crystal & space group & system & theory & remark & result \\
\hline
amorphous W0.56Pb0.44O2.12 & - & - & ML-r²SCAN with HSE06's shift & a learned potential made the glass; this method failed a lab check & predicted Tauc gap energy ET 3.92 eV \\
SrICl (1 0 3) & Pnma & - & ML-r²SCAN+rVV10 & - & surface energy σ 0.36 J m⁻² \\
PtSr2O4 (1 1 0) & Pbam & from the bulk band edges & ML-r²SCAN & - & VBM depth below vacuum 2.35 eV \\
AgSb2PdO2F14 & C2/m & - & ML-r²SCAN+rVV10 & - & bulk elastic modulus 26.3 GPa \\
P63/mmc WS2(0001) on P-3m1 SrMg2N2(0001) & - & - & ML-r²SCAN+rVV10 with HSE06 band edges & - & valence band step from SrMg2N2 to WS2 -0.59 eV \\
W(100)/PdS2 monolayer contact & - & - & ML-r²SCAN+rVV10 with HSE06 band edges & this method failed a lab check & electron Schottky barrier 1.31 eV \\
junction between AlAs and InP0.6875As0.3125, pseudomorphic on InP(001) & - & - & ML-HSE06 + spin-orbit coupling & this method failed a lab check & valence band step from InAs0.3125P0.6875 to AlAs -0.14 eV \\
hexagonal CdS(10-10)/cubic Bi2Sn2O7(110) & - & - & ML-r²SCAN+rVV10 with HSE06 band edges & - & valence band step from Bi2Sn2O7 to CdS 0.85 eV \\
thallium calcium chloride & Pnma & thulium atom occupying a calcium lattice site (Tm_{Ca}) & ML-r²SCAN+rVV10 with HSE06 band edges & further charges may be stable; 4f levels left out & (0/1+) level relative to the valence band maximum 4.17 eV \\
amorphous SiAlOxNy (Si:Al = 55:45, O:N = 63:37) & - & - & an ML model of a learned potential & - & mass density 2.79 g/cm³ \\
hexagonal SrAg5(0001)/tetragonal Pd4Se(100) junction & - & - & ML-r²SCAN+rVV10 & this method failed a lab check & work of separation 2.83 J m⁻² \\
Cr4AlLiTe8 & F-43m & - & ML-r²SCAN+rVV10 & - & predicted band gap Eg 0.26 eV \\
Hf2Pd2Ba (1 0 0) & P4/nmm & - & ML-r²SCAN & - & surface energy σ 1.08 J m⁻² \\
BeZnTe2 & Cm & - & ML-r²SCAN & - & ΔHf -0.49 eV atom⁻¹ \\
K(110) on zircon-structured YVO4(100) & - & - & ML-r²SCAN+rVV10 & this method failed a lab check & work of separation 0.73 J m⁻² \\
graphite/BiOBr monolayer contact & - & - & ML-r²SCAN+rVV10 & - & unrelaxed separation energy per unit area 0.26 J m⁻² \\
Tl(10-10)/WSSe monolayer (Se side down) contact & - & - & ML-r²SCAN+rVV10 with HSE06 band edges & this method failed a lab check & electron Schottky barrier 0.59 eV \\
GaNi4Si7 & I4_1/a & - & ML-r²SCAN & - & plasma frequency ωp 4.55 eV \\
amorphous Sn62C18Mg17Ti3 oxide & - & - & ML-r²SCAN & a learned potential made the glass & static dielectric constant ε0 12.8 \\
Zn2CaSr2As2F4 (0 0 1) & I4/mmm & - & ML-r²SCAN & - & VBM depth below vacuum 3.53 eV \\
W4Bi2Mn4La3S12O12 & Im-3m & - & ML-r²SCAN+U & - & plasma frequency ωp 0.96 eV \\
tetragonal RuO2(110)/cubic BAs(110) & - & - & ML-r²SCAN+rVV10 with HSE06 band edges & this method failed a lab check & electron Schottky barrier 1.41 eV \\
amorphous Zr0.63B0.19Ti0.18O1.905 & - & - & ML-r²SCAN+rVV10 & a learned potential made the glass & mass density 4.74 g/cm³ \\
titanium & P6_3/mmc & single nickel impurity atom & ML-r²SCAN & - & solution energy referenced to the solute's elemental chemical potential 0.26 eV \\